These calculated values have been blurred a little, so none is exact

We ran approximate HSE06 on the V_Ge-V_Ge complex in germanium (remark: v_Ge–v_Ge(0) may not be converged) and found that its ε(0/-2) measured down from the conduction band edge is 0.14 eV. We ran approximate HSE06 on La occupying one Al site and a vacancy on the O sublattice on neighbouring sites in corundum (Al2O3) and found that its depth of the +1/0 level below the CBM is 3.7 eV. When a vacant Zn site next to a vacancy on the Zn site in wurtzite ZnO is calculated with approximate HSE06 (remark: the host may rearrange around v_Zn–v_Zn(0); the host may rearrange around v_Zn–v_Zn(-1)), the ε(0/-1) measured down from the conduction band edge is 1.97 eV.